# Values estimated by a neural network for possibly hypothetical materials

[ML-r2SCAN+rVV10] Ge3Te3Se2S2 [C2]: density = 4.54 g/cm³